Predictions of a model fitted to DFT for possibly hypothetical materials (not calculations).

We ran ML-r2SCAN+rVV10 on Bi<sub>2</sub>O<sub>10</sub>SeTe<sub>2</sub> (C2/c) and found that its shear modulus G is 21.7 GPa.
We ran ML-r2SCAN on crystalline HfW on amorphous ZrO2 with 7 O/nm² between them (remark: a learned potential made the glass) and found that its unrelaxed work of adhesion is 3.75 J m⁻².
We ran ML-r2SCAN with hybrid band edges on GaAsO<sub>4</sub> deposited on GaN (remark: a learned potential made the glass; this method failed a lab check) and found that its band offset CBM(insulator) − CBM(semiconductor) is 1.07 eV.
We ran ML-r2SCAN+rVV10 on NiAl(110) bonded to Mo-terminated MoC(0001) (remark: this method failed a lab check) and found that its reversible work per unit area to separate the interface into two free surfaces is 4.08 J m⁻².
We ran ML-HSE06 on amorphous Al76Ta24 oxide (remark: a learned potential made the glass) and found that its estimated band gap (tail states included) is 5.08 eV.
We ran ML-r2SCAN on RbSn4 (I4/mmm) and found that its formation energy from the elements is -0.14 eV per atom.
When Ni<sub>4</sub>P<sub>16</sub>W (100) (C2/c) is calculated with ML-r2SCAN, the surface formation energy is 0.78 J m⁻².
When AuBiLu<sub>2</sub> (110) (Fm-3m) is calculated with ML-r2SCAN, the r²SCAN adsorption energy of CO is -1.48 eV.
When P63/mcm Ti5Si3(10-10) on F-43m AlAs(100) is calculated with ML-r2SCAN+rVV10 with HSE06 band edges (remark: this method failed a lab check), the Schottky barrier to the conduction band is 0.96 eV.
When Mo2NiP3 (P63/mmc) is calculated with ML-r2SCAN, the K<sub>0</sub> is 211 GPa.
We ran ML-r2SCAN+rVV10 with HSE06 band edges on Fm-3m RbCl(100) with a Pm-3m Rb<sub>3</sub>AuO(110) overlayer and found that its band offset VBM(film) − VBM(substrate) is 3.85 eV.
When Ba<sub>2</sub>PdSn<sub>2</sub> (Immm) is calculated with ML-PBEsol + SOC, the electron-phonon resistivity at 300 K is 86 micro-ohm cm.